Estimates for ideal, clean interfaces

formula & functional & remark & work of separation [J/m²] \\
\hline
cubic LaSn$_{3}$(100) with an orthorhombic TaB(010) overlayer & ML-r2SCAN+rVV10 & - & 3.46 \\
rhombohedral ScCl$_{3}$(0001) with a tetragonal Cu$_{2}$ZnGeSe$_{4}$(101) overlayer & ML-r2SCAN+rVV10 & - & 0.15 \\
cubic YIr$_{2}$(110) with a cubic Ag(100) overlayer & ML-r2SCAN+rVV10 & - & 2.58 \\
trigonal SrZn$_{2}$As$_{2}$(10$\bar{1}$1) with a cubic RuAl(100) overlayer & ML-r2SCAN+rVV10 & this method failed a lab check: work of separation & 2.96 \\
P6/mmm VB2(10-12) on C2/m Ni3Sn4(001) & ML-r2SCAN+rVV10 & - & 3.27 \\
Na(110) in contact with berlinite-type AlPO$_{4}$(10$\bar{1}$2) & ML-r2SCAN+rVV10 & this method failed a lab check: a work of adhesion's change between two substrates & 0.85 \\
orthorhombic ZrGeTe$_{4}$(010) with a cubic HgPo(110) overlayer & ML-r2SCAN+rVV10 & this method failed a lab check: work of separation & 0.39 \\
hexagonal WC(10$\bar{1}$0) with an orthorhombic TaB(010) overlayer & ML-r2SCAN+rVV10 & - & 5.73 \\
cubic RuGe(100) with a tetragonal ZrGeO$_{4}$(001) overlayer & ML-r2SCAN+rVV10 & - & 1.32 \\
cubic GeTe(111) with a rhombohedral MoS$_{2}$(0001) overlayer & ML-r2SCAN+rVV10 & - & 0.31 \\
cubic Ba$_{2}$MgWO$_{6}$(110) with a rhombohedral NiS(02$\bar{2}$1) overlayer & ML-r2SCAN+rVV10 & this method failed a lab check: work of separation & 0.67 \\
monoclinic Sr$_{2}$Ru$_{3}$O$_{10}$(100) with a tetragonal Hf$_{2}$Si(101) overlayer & ML-r2SCAN+rVV10 & - & 3.62 \\
cubic PtSn$_{2}$(110) with a cubic FeCo(110) overlayer & ML-r2SCAN+rVV10 & - & 2.89 \\
orthorhombic Pb$_{2}$OClF(111) with a cubic NaCl(100) overlayer & ML-r2SCAN+rVV10 & - & 0.31 \\
Pm-3m TiRu(110) on Fm-3m Pd(111) & ML-r2SCAN+rVV10 & - & 4.97 \\
Ga(010) in contact with δ-MoN-type MoN(10$\bar{1}$1) & ML-r2SCAN+rVV10 & this method has passed no lab check, and failed one on pairs that react & 2.47 \\
cubic PbS(111) with a hexagonal CdSe(0001)A overlayer & ML-r2SCAN+rVV10 & - & 0.48 \\
cubic Au(111) with a cubic PaIr$_{3}$(111) overlayer & ML-r2SCAN+rVV10 & - & 3.3 \\
tetragonal V$_{3}$B$_{2}$(100) with an orthorhombic ZrSi(010) overlayer & ML-r2SCAN+rVV10 & - & 4.18 \\
cubic Xe(100) with a cubic Fe(110) overlayer & ML-r2SCAN+rVV10 & this method failed a lab check: work of separation & 0.25 \\
tetragonal Bi$_{2}$O$_{2}$Se(103) with a tetragonal LaSF(001) overlayer & ML-r2SCAN+rVV10 & - & 0.99 \\
hexagonal FeSn(0001) with a hexagonal Be(0001) overlayer & ML-r2SCAN+rVV10 & - & 3.58 \\
hexagonal Nb$_{2}$AlC(0001) with a tetragonal Ir$_{3}$Si(001) overlayer & ML-r2SCAN+rVV10 & - & 6.74 \\
Na(110) in contact with tugarinovite-type MoO$_{2}$($\bar{1}$01) & ML-r2SCAN+rVV10 & this method has passed no lab check, and failed one on pairs that react & 1.38 \\
Ag(111) in contact with rock salt-type CaO(110) & ML-r2SCAN+rVV10 & this method failed a lab check: a work of adhesion's change between two substrates & 1.21 \\
Fdd2 Y3Ge5(001) on Pm-3m PrHg(110) & ML-r2SCAN+rVV10 & - & 1.76 \\
trigonal HfTe$_{2}$(0001) with a hexagonal Co(0001) overlayer & ML-r2SCAN+rVV10 & - & 0.88 \\
hexagonal Mg(10$\bar{1}$0) with a cubic PrMg$_{2}$(100) overlayer & ML-r2SCAN+rVV10 & - & 1.58 \\
tetragonal CuInSe$_{2}$(110) with a cubic CsCl(110) overlayer & ML-r2SCAN+rVV10 & - & 0.36 \\
rhombohedral NaScO$_{2}$(10$\bar{1}$4) with a cubic Mo$_{3}$Ge(100) overlayer & ML-r2SCAN+rVV10 & this method failed a lab check: work of separation & 1.21 \\
I4/mmm MoSi2(001) on Im-3m Na(100) & ML-r2SCAN+rVV10 & - & 1.44 \\
trigonal BaMg$_{2}$Bi$_{2}$(10$\bar{1}$1) with a rhombohedral Ga$_{2}$O$_{3}$(10$\bar{1}$1) overlayer & ML-r2SCAN+rVV10 & - & 1.17 \\